Properties predicted by machine learning (not calculations):

ScYIr₂Zr (space group Pmn2₁) by ML-r²SCAN -> bandgap calculated with spin–orbit coupling (SOC) 0.00 eV